# Values estimated by a neural network for possibly hypothetical materials (not first-principles results)

Q: What does ML-r2SCAN shifted to the HSE06 gap give for RbNp2UVS8 [P-1]?
A: The birefringence at long wavelengths is 0.50.

Q: What does ML-r2SCAN shifted to the HSE06 gap give for Ca₁₀Mo₃RhClO₂₁ [P1]?
A: The birefringence at long wavelengths is 0.083.

Q: What does ML-r2SCAN shifted to the HSE06 gap give for YV₂O₄ [C2/c]?
A: The birefringence at long wavelengths is 0.77.

Task: estimate the ML-r2SCAN+U shifted to the HSE06 gap result for K4Sr3V(PO4)4 [Pm].
Answer: birefringence at long wavelengths 0.0094

Task: estimate the ML-r2SCAN+U shifted to the HSE06 gap result for InSb(PO₄)₂ [P2₁].
Answer: birefringence at long wavelengths 0.055

Q: What does ML-r2SCAN shifted to the HSE06 gap give for Ca8Cu2O9 [C2/m]?
A: The birefringence at long wavelengths is 0.0269.

Task: estimate the ML-r2SCAN shifted to the HSE06 gap result for Ca2CdSeO6 [P1].
Answer: birefringence at long wavelengths 0.0247

Q: What does ML-r2SCAN+rVV10 shifted to the HSE06 gap give for C8H12PtAlIN4S2 [C2/m]?
A: The birefringence at long wavelengths is 0.258.

Task: estimate the ML-r2SCAN+U shifted to the HSE06 gap result for TiSbCO₅ [C2/m].
Answer: birefringence at long wavelengths 0.203

Task: estimate the ML-r2SCAN+rVV10 shifted to the HSE06 gap result for C₇H₉RuF₄O₄Se₂ [P1̄].
Answer: birefringence at long wavelengths 0.194

Q: What does ML-r2SCAN+rVV10 shifted to the HSE06 gap give for (H₃O)HSO₄ [P2₁/c]?
A: The birefringence at long wavelengths is 0.059.

Q: What does ML-r2SCAN shifted to the HSE06 gap give for SrMnO₂ [R3̄]?
A: The birefringence at long wavelengths is 0.0209.

Q: What does ML-r2SCAN+rVV10 shifted to the HSE06 gap give for S₁₀H₈F₂O₂ [P1̄]?
A: The birefringence at long wavelengths is 0.33.

Q: What does ML-r2SCAN+rVV10 shifted to the HSE06 gap give for La5H8P4O4 [Cc]?
A: The birefringence at long wavelengths is 0.133.

Q: What does ML-r2SCAN+U+rVV10 shifted to the HSE06 gap give for Ni₃AsP₂O₆ [C2]?
A: The birefringence at long wavelengths is 0.29.

Q: What does ML-r2SCAN+rVV10 shifted to the HSE06 gap give for Ca₄Te₃Se [P2/c]?
A: The birefringence at long wavelengths is 0.0017.

Q: What does ML-r2SCAN shifted to the HSE06 gap give for Ge₂H₃F [P3̄m1]?
A: The birefringence at long wavelengths is 0.197.

Task: estimate the ML-r2SCAN+rVV10 shifted to the HSE06 gap result for Mg₃Tl₄Zn₃Br₁₆ [Pmm2].
Answer: birefringence at long wavelengths 0.034

Q: What does ML-r2SCAN shifted to the HSE06 gap+SOC give for CsTbMo₂O₈ [P3m1]?
A: The birefringence at long wavelengths is 0.028.

Task: estimate the ML-r2SCAN shifted to the HSE06 gap result for Sn13Y6F43 [R3].
Answer: birefringence at long wavelengths 0.0249

Q: What does ML-r2SCAN shifted to the HSE06 gap give for M′-type SmTaO₄?
A: The birefringence at long wavelengths is 0.093.

Q: What does ML-r2SCAN+rVV10 shifted to the HSE06 gap give for K2LiBSb2 [C2/m]?
A: The birefringence at long wavelengths is 0.65.

Q: What does ML-r2SCAN+U shifted to the HSE06 gap give for Mn₃Cr₃Sn₂O₁₆ [Cm]?
A: The birefringence at long wavelengths is 0.250.

Q: What does ML-r2SCAN+rVV10 shifted to the HSE06 gap give for GeF₄ [Cmce]?
A: The birefringence at long wavelengths is 0.0264.